# Properties predicted by machine learning for materials that may not exist (not first-principles results)

## MnGe(SO₄)₃ [R3c]
ML-r2SCAN+U+rVV10 results
rigidity modulus: 34 GPa

## In0.4375Ga0.5625As0.25P0.75/InAs on GaAs(001)
ML-HSE06 with spin–orbit coupling results
remark: this method failed a lab check
band offset VBM(In₀.₄₃₇₅Ga₀.₅₆₂₅As₀.₂₅P₀.₇₅) − VBM(InAs): -0.6 eV

## MgPtIn [P6₃/mmc]
ML-r2SCAN results
rigidity modulus: 31 GPa

## ZrTi2AlPt [P-1], (111) surface
ML-r2SCAN results
surface formation energy: 2.0 J m⁻²

## CaMg(TeO₃)₂ [C2/c]
ML-r2SCAN results
formation energy from the elements: -2.0 eV atom⁻¹

## YScSe₃ [C2/m], substitutional Zr impurity at the Sc site, growth conditions giving the lowest defect formation energy
ML-r2SCAN+rVV10 with HSE06 band edges results
remark: further charges may be stable
formation energy for E_F in the middle of the band gap: -0.5 eV

## Rb₆InCo₃Sb₄S₁₃ [P2₁/c]
ML-r2SCAN+rVV10 results
hole effective mass m_p*: 14 mₑ

## BaY₂O₄ (barium yttrium oxide) [Pnma]
ML-r2SCAN results
orientation-averaged linear expansion coefficient α(300 K): 10 ×10⁻⁶ K⁻¹

## glassy YLaLuTiOx (Y:La:Lu:Ti = 62:21:10:7)
ML-r2SCAN+rVV10 results
remark: a learned potential made the glass
per-atom formation energy: -3.8 eV atom⁻¹

## In₀.₁₈₇₅Ga₀.₈₁₂₅As₀.₆₈₇₅Sb₀.₃₁₂₅/Hg₀.₃₇₅Cd₀.₆₂₅S₀.₃₇₅Se₀.₆₂₅ heterojunction grown on InAs(001)
ML-HSE06 with spin–orbit coupling results
remark: this method failed a lab check
band offset CBM(Hg₀.₃₇₅Cd₀.₆₂₅S₀.₃₇₅Se₀.₆₂₅) − CBM(In₀.₁₈₇₅Ga₀.₈₁₂₅As₀.₆₈₇₅Sb₀.₃₁₂₅): -0.3 eV

## Li4Mn4CN2S [Pnc2]
ML-r2SCAN results
ρ(300 K): 62 μΩ·cm

## ordered Cs₁.₅Na₀.₅Se [P2₁2₁2], Se-on-Na antisite
ML-HSE06 results
remark: further charges may be stable
charge-state transition level (0/−) referenced to the VBM: 1.3 eV